Machine-learning estimates, not calculations

InGaO3 (10-12) [P6_3/mmc]/ScPtSb (110) [F-43m] interface by surrogate r²SCAN+rVV10 → work of separation 1.56 J/m²
Pt (100) [Fm-3m]/PtCoO2 (0001) [R-3m] interface by surrogate r²SCAN+rVV10 → work of separation 5.23 J/m²
Pt (100) [Fm-3m]/Gd2Ti2O7 (100) [Fd-3m] interface by surrogate r²SCAN+rVV10 (remark: this method failed a lab check: work of separation) → work of separation 1.27 J/m²
R-3m Pt3Te4(0001) on Fm-3m Na2Se(111) by surrogate r²SCAN+rVV10 (remark: this method failed a lab check: work of separation) → work of separation 0.28 J/m²
I4/mcm CuAl2(110) on Pm-3m Ni3Ge(100) by surrogate r²SCAN+rVV10 → work of separation 4.97 J/m²
Bi3Se4 (0001) [R-3m]/NdGa2 (10-11) [P6/mmm] interface by surrogate r²SCAN+rVV10 → work of separation 1.44 J/m²
WTe2 (001) [Pmn2_1]/Rb2PbCl6 (111) [Fm-3m] interface by surrogate r²SCAN+rVV10 (remark: this method failed a lab check: work of separation) → work of separation 0.26 J/m²
I41/amd YSi2(103) on Pnma InSbS3(001) by surrogate r²SCAN+rVV10 (remark: this method failed a lab check: work of separation) → work of separation 0.7 J/m²
Pm-3m NbRh3(100) on Pm-3m PrMg(100) by surrogate r²SCAN+rVV10 → work of separation 3.93 J/m²
LuPd (110) [Pm-3m]/Hf3Ge2 (110) [P4/mbm] interface by surrogate r²SCAN+rVV10 → work of separation 3.07 J/m²
Pm-3n Nb3Te(110) on Cmcm Gd3NbO7(100) by surrogate r²SCAN+rVV10 (remark: this method failed a lab check: work of separation) → work of separation 2.65 J/m²
CoGe (100) [C2/m]/NiGe (011) [Pnma] interface by surrogate r²SCAN+rVV10 → work of separation 2.46 J/m²